Estimated by a model fitted to DFT

crystal & space group & system & functional & result \\
\hline
CoSi2 & - & Sc on the Co site paired with a Co vacancy, fluorite-type & surrogate r2SCAN & long-range migration barrier 2.71 eV \\
ZrSiO4 & - & In interstitial with charge +1, zircon-type & ML-predicted HSE06 & kinetic barrier to long-range diffusion 0.21 eV \\
Ag & Fm-3m & Sn substituting Ag and migrating via a Ag vacancy, fcc & surrogate r2SCAN & migration barrier 0.64 eV \\
HfZrO4 & - & Cu on interstitial sites [+1], ordered ferroelectric & ML-estimated r2SCAN & kinetic barrier to long-range diffusion 1.19 eV \\